CaRa3Sb2O9 (P63/mmc, no. 194), sulfur-on-oxygen substitution, in the growth that favours it most / ML-r2SCAN with HSE06 band edges (remark: further charges may be stable) / formation energy with Fermi level in mid gap 2.16 eV